Machine-learning estimates, not calculations

| crystal | space group | case | functional | result |
|---|---|---|---|---|
| polar orthorhombic HfO2 | - | Br at a site normally held by O immediately neighbouring an empty Hf lattice site | estimated HSE06 | complex binding energy, Br_O(+1) + v_Hf(-2) → Br_O–v_Hf(-1) 3.23 eV |
| diamond cubic elemental silicon | No. 227 | complex formed by substitutional vanadium and a Li interstitial | ML-estimated hybrid DFT (HSE06) | pair binding energy for E_F at the VBM (> 0 is attractive) -0.13 eV |
| θ-Al2O3 | - | C on O's site next to interstitial H | surrogate HSE06 | binding energy of the +5 complex -1.61 eV |
| 4H-SiC | - | As_Si substitutional defect and a single Mg atom replacing Si on neighbouring sites | ML-estimated HSE06 | binding energy (positive if they attract) (As_Si(+1) + Mg_Si(-2) → As_Si–Mg_Si(-1)) 0.9 eV |
| hexagonal GaN | - | Be_i interstitial beside a tungsten atom occupying a gallium site | ML-estimated HSE06 | binding energy associated with W_Ga(+3) + Be_i(+2) → W_Ga–Be_i(+5) -2.45 eV |
| C | Fd-3m | P_C-Te_C pair | estimated HSE06 | binding energy associated with P_C(0) + Te_C(0) + e⁻ → P_C–Te_C(-1) 1.72 eV |